Surrogate-model predictions

Calculations on Pm-3m TaIr3(100) on Pm-3m Cu3Au(111) with estimated r2SCAN+rVV10 yield a work of separation of 4.06 J m⁻².
With estimated r2SCAN+rVV10, we obtain for Bi(0001) on NbN(001) (rock salt structure) (remark: this method has passed no lab check, and failed one on pairs that react) a work of separation of 0.86 J m⁻².
Calculations on Pd₁₃Te₃(111)/CoPt(101) with estimated r2SCAN+rVV10 yield a work of separation of 2.79 J m⁻².
With estimated r2SCAN+rVV10, we obtain for R-3m PtTe(0001) on Im-3m V(100) a work of separation of 2.2 J m⁻².
With estimated r2SCAN+rVV10, we obtain for RuAl(111)/Nb₃Ge(111) a work of separation of 6.26 J m⁻².
With estimated r2SCAN+rVV10, we obtain for NdMg₂(110)/ZnTe(110) (remark: this method failed a lab check: work of separation) a work of separation of 1.47 J m⁻².
With estimated r2SCAN+rVV10, we obtain for TiIr₃(100)/MgAl₂Se₄(0001) (remark: this method failed a lab check: work of separation) a work of separation of 1.33 J m⁻².
Calculations on Cmc21 MoP2(111) on Fm-3m Ac(100) with estimated r2SCAN+rVV10 yield a work of separation of 2.56 J m⁻².
With estimated r2SCAN+rVV10, we obtain for TlBiTe₂(0001)/Bi₂Te₂Se(0001) a work of separation of 0.31 J m⁻².
With estimated r2SCAN+rVV10, we obtain for Pm-3m VRh3(100) on I-42d ZnGeAs2(100) (remark: this method failed a lab check: work of separation) a work of separation of 3.11 J m⁻².
Calculations on Fm-3m PrN(100) on R-3m B6P(01-12) with estimated r2SCAN+rVV10 yield a work of separation of 1.73 J m⁻².
With estimated r2SCAN+rVV10, we obtain for I4/m Ga2Te5(100) on P-421m BaS3(101) a work of separation of 0.43 J m⁻².